Machine-learning estimates, not calculations

1. film of Hf(0001) on TaB(111): ML-estimated r2SCAN+rVV10 (remark: this method has passed no lab check, and failed one on pairs that react) work of separation 4.9 J m-2
2. AlSb(100) on top of SrS₂(001): ML-estimated r2SCAN+rVV10 work of separation 2 J m-2
3. LaOBr(001) on top of cubic CdSe(110): ML-estimated r2SCAN+rVV10 work of separation 0.3 J m-2
4. CoSi(111) on top of ZnO(101̄0): ML-estimated r2SCAN+rVV10 (remark: this method failed a lab check: work of separation) work of separation 2.1 J m-2
5. CuTe(001) on top of Ti₃AlC₂(0001): ML-estimated r2SCAN+rVV10 work of separation 2.4 J m-2
6. NdCd(110) on top of Ta(110): ML-estimated r2SCAN+rVV10 work of separation 2.9 J m-2
7. ZrN(100) on top of AuSn(101̄0): ML-estimated r2SCAN+rVV10 work of separation 1.4 J m-2
8. TaRu(101) on top of rhombohedral Ga₂O₃(011̄2): ML-estimated r2SCAN+rVV10 (remark: this method failed a lab check: work of separation) work of separation 2.9 J m-2
9. Fm-3m Pt(110) on R-3c Fe2O3(01-12): ML-estimated r2SCAN+rVV10 (remark: this method failed a lab check: work of separation) work of separation 2 J m-2
10. Cu₂CdGeTe₄(110) on top of InP(110): ML-estimated r2SCAN+rVV10 work of separation 0.9 J m-2
11. Cmcm TaB(001) on Fm-3m Al(111): ML-estimated r2SCAN+rVV10 work of separation 3.4 J m-2
12. Pd(111) on top of CuS(0001): ML-estimated r2SCAN+rVV10 work of separation 2 J m-2
13. film of Os(0001) on Mo-terminated Mo₃Si(110): ML-estimated r2SCAN+rVV10 (remark: this method has passed no lab check, and failed one on pairs that react) work of separation 5.3 J m-2
14. Zr₂Si(001) on top of SnO₂(110): ML-estimated r2SCAN+rVV10 (remark: this method failed a lab check: work of separation) work of separation 4.9 J m-2
15. ZrRh₃(111) on top of SrMg₂N₂(0001): ML-estimated r2SCAN+rVV10 (remark: this method failed a lab check: work of separation) work of separation 1.9 J m-2
16. SrAg₅(112̄1) on top of NbIr₃(111): ML-estimated r2SCAN+rVV10 work of separation 2.8 J m-2
17. Sr₃SnO(100) on top of HfO₂(001) [Pbca]: ML-estimated r2SCAN+rVV10 (remark: this method failed a lab check: work of separation) work of separation 1.9 J m-2
18. ScAl₃(110) on top of SiB₃(110): ML-estimated r2SCAN+rVV10 (remark: this method failed a lab check: work of separation) work of separation 2.7 J m-2
19. PbClF(001) on top of ZnCr₂O₄(100): ML-estimated r2SCAN+rVV10 work of separation 1.1 J m-2
20. La₄Ti₃O₁₂(0001) on top of NiF₂(101): ML-estimated r2SCAN+rVV10 work of separation 1 J m-2
21. TiGa₃(101) on top of Ca₂SiO₄(100): ML-estimated r2SCAN+rVV10 (remark: this method failed a lab check: work of separation) work of separation 0.8 J m-2
22. Fm-3m Xe(100) on P-4m2 AlInAs2(112) [zincblende (110)]: ML-estimated r2SCAN+rVV10 work of separation 0.2 J m-2
23. Ti₃InN(111) on top of LaB₆(111): ML-estimated r2SCAN+rVV10 work of separation 3.5 J m-2
24. ZnAl₂O₄(111) on top of TiS₃(101̄): ML-estimated r2SCAN+rVV10 work of separation 1.1 J m-2
25. YPo(100) on top of AgGaTe₂(110): ML-estimated r2SCAN+rVV10 (remark: this method failed a lab check: work of separation) work of separation 0.9 J m-2
26. hexagonal CdS(0001)B on top of RbHoSe₂(0001): ML-estimated r2SCAN+rVV10 work of separation 0.6 J m-2
27. ZnPtF₆(011̄2) on top of Ba₂PbO₄(110): ML-estimated r2SCAN+rVV10 work of separation 1.1 J m-2
28. Pm-3m BaSnO3(110) on Cc Cu2SiS3(010): ML-estimated r2SCAN+rVV10 work of separation 1.8 J m-2
29. film of Mg(0001) on MgWO₄(010): ML-estimated r2SCAN+rVV10 (remark: this method failed a lab check: a work of adhesion's change between two substrates) work of separation 0.6 J m-2
30. TaSe₃(001) on top of NiBr₂(0001): ML-estimated r2SCAN+rVV10 (remark: this method failed a lab check: work of separation) work of separation 0.2 J m-2
31. Pnma Sr2Sn(100) on P63mc ZnO(10-10): ML-estimated r2SCAN+rVV10 work of separation 1.6 J m-2
32. Pt₂Si(112) on top of SrHBr(001): ML-estimated r2SCAN+rVV10 (remark: this method failed a lab check: work of separation) work of separation 0.4 J m-2